Estimates, from a fitted model

# ML-estimated lattice thermal conductivity [W/mK]; ML-estimated volume per atom [Å³]; ML-estimated hardness [GPa]; ML-estimated formation enthalpy [eV per atom]
barium aluminum cobalt phosphide (Ba$_5$AlCo$_4$P$_7$) | 2.73 23 5.4 -0.95
barium lutetium selenide (Ba$_4$Lu$_2$Se$_7$) | 1.42 31 2.10 -2.23
Ca0.6956Sr0.2444Fe4Sb12.08 | 1.53 23 4.19 -0.19
cerium osmium tin silicide (CeOs$_3$Sn$_{0.5}$Si$_{0.5}$) | 5.0 17.5 8.7 -0.38
barium gallium antimonide (Ba$_3$GaSb$_3$) | 0.81 38 2.16 -1.03
SrTm2Se4 | 2.73 27 2.52 -2.17
strontium iron ruthenium phosphide (Sr$_{0.96}$Fe$_{0.08}$Ru$_{3.92}$P$_{11.94}$) (Im-3) | 9.0 15.4 11.2 -0.63
P4/nmm NdAgP2 | 3.47 19.9 3.64 -0.87
calcium dysprosium telluride (CaDy$_2$Te$_4$) | 1.71 33 1.93 -1.65
ZrPtAs | 4.16 17.1 5.2 -1.06
Hf$_2$P$_5$N | 8.0 15.9 9.0 -0.84
ruthenium tin telluride (RuSn$_2$Te) | 2.37 23 3.14 -0.31
Pnma SrTe$_2$P$_4$ | 1.43 26 2.67 -0.57
TlTe$_{0.96}$S$_{0.04}$ | 0.375 32 0.64 -0.24
F-43m BeHf(NiS)$_2$ | 7.3 13.4 6.5 -0.94
intermetallic Y$_2$FeAl$_3$ | 5.1 19.4 6.9 -0.48